Surrogate-model predictions

ML-HSE06 hybrid DFT run on alpha-Al2O3 (R-3c), Sr on Al's site next to Zn on Al's site finished: pairing energy ((Sr_Al-Zn_Al)^{1+} from Sr_Al^{1+} + Zn_Al^{0}, energy cost of separating the pair) = 0.75 eV
ML-estimated HSE06 hybrid DFT run on β-trisilicon tetranitride (P6_3/m), oxygen-iron pair (O_N–Fe_i) finished: pairing energy ((O_N-Fe_i)^{3-} from O_N^{3-} + Fe_i^{0}, energy cost of separating the pair) = 1.57 eV
estimated HSE06 hybrid DFT run on HfO2 (Pca21), Lu on Hf's site next to interstitial F finished: pairing energy (neutral defects, energy cost of separating the pair) = 0.84 eV
ML-HSE06 hybrid DFT run on 4H-carborundum, indium-chlorine pair (In_Si–Cl_i) finished: pairing energy ((In_Si-Cl_i)^{1+} from In_Si^{0} + Cl_i^{1+}, energy cost of separating the pair) = 0.37 eV